Learned estimates of DFT results for materials that may not exist (not calculations):

| formula | space group | system | theory | remark | result |
|---|---|---|---|---|---|
| MnNi5 | Cmmm, no. 65 | (151) surface | ML-r2SCAN | - | vacuum work function 4.51 eV |
| hexagonal Pt2B(0001)/hexagonal BN(0001) | - | - | ML-r2SCAN+rVV10 with HSE06 band edges | this method failed a lab check | ΦBn 3.34 eV |
| GaNb4Se8 | F-43m | neutral Nb vacancy, Nb-rich | ML-r2SCAN | - | defect formation energy 2.52 eV |
| Nb5N4 | P31m, no. 157 | - | ML-PBEsol | - | estimated band gap 0.00 eV |
| Ti2Mn3Co3Si | Pban | (010) surface | ML-r2SCAN | - | surface energy per unit area 2.31 J m-2 |
| Ni5ZnN2 | Pmmm, no. 47 | - | ML-r2SCAN | - | resistivity ρ at 300 K 48 micro-ohm cm |
| AgZn2InS4 | Pmn21, no. 31 | - | ML-HSE06 | - | estimated band gap 2.33 eV |
| Pd6Pt2B | P42/m, no. 84 | - | ML-r2SCAN | - | estimated band gap 0.00 eV |
| amorphous Sr0.6Ge0.4O1.02N0.25 on GaN | - | - | ML-r2SCAN with hybrid band edges | a learned potential made the glass; this method failed a lab check | conduction-edge offset (Sr0.6Ge0.4O1.02N0.25 relative to GaN) 1.08 eV |
| MoCu on amorphous SiO2 | - | - | ML-r2SCAN | a learned potential made the glass; this method failed a lab check | EWF 3.99 eV |
| La2MgIn2Ge2Pd3 | P-4m2, no. 115 | - | ML-r2SCAN | - | ωp 4.29 eV |
| ReAlSn | P4/nmm | - | ML-r2SCAN | - | enthalpy of formation -0.06 eV/atom |
| HfNi/a-HfSiO4 gate stack | - | - | ML-r2SCAN | a learned potential made the glass | unrelaxed Wad 2.47 J m-2 |
| Sc3TlC | Pm-3m, no. 221 | - | ML-r2SCAN | - | average linear thermal expansivity at room temperature 8.3 ppm/K |
| stack with a mixed oxide of bismuth (50%) and tin (50%) between amorphous SiO2 and amorphous HfO2 at a coverage of 3.6×10¹⁴ cations/cm² | - | - | ML-r2SCAN | a learned potential made the glass; this method failed a lab check; the HfO2 is largely crystalline | Vt shift -0.371 V |
| crystalline TaYN2/a-HfO2 gate stack, with 2 O/nm² at the interface | - | - | ML-r2SCAN | a learned potential made the glass | unrelaxed Wad 3.56 J m-2 |